Machine-learning estimates, not calculations

Calculations on the (O_Si + S_Si) complex in 4H-SiC (P6_3mc) with estimated HSE06 (remark: shallow levels aren't counted) yield a donor ionization energy (+1/0) of 1.03 eV.
With ML-predicted HSE06, we obtain for the (As_O + Li_i) complex in alpha-Al2O3 (R-3c) an E_bind (E_F = E_v + E_g/2, positive means attraction) of 0.85 eV.
Calculations on the (Cl_N + Ta_Ga) complex in Ga1 N1 with estimated HSE06 yield an E_bind (Cl_N[0] + Ta_Ga[+1] → (Cl_N-Ta_Ga)[+1], positive means attraction) of 0.69 eV.
Calculations on Sc on Hf's site next to interstitial Na in HfO2 (Pca21) with ML-predicted HSE06 (remark: shallow levels aren't counted) yield a (+1/0) CTL above the VBM of 0.5 eV.
With ML-HSE06, we obtain for Mg on Zr's site next to Y on Zr's site in monoclinic ZrO2 (P21/c) an E_bind (Mg_Zr[0] + Y_Zr[−1] → (Mg_Zr-Y_Zr)[−1], positive means attraction) of 0.44 eV.
Calculations on the (Ba_Ga + Sn_Ga) complex in monoclinic Ga2O3 with ML-HSE06 (remark: shallow levels aren't counted) yield a (+1/0) CTL above the VBM of 0.96 eV.
With ML-estimated HSE06, we obtain for the (Au_Si + Co_i) complex in Si an E_bind (Au_Si[−1] + Co_i[0] → (Au_Si-Co_i)[−1], positive means attraction) of 1.36 eV.
With ML-predicted HSE06, we obtain for the iodine–vacancy pair moving on the oxygen sublattice in α-quartz SiO2 (3+ charge state) a migration barrier of 3.88 eV.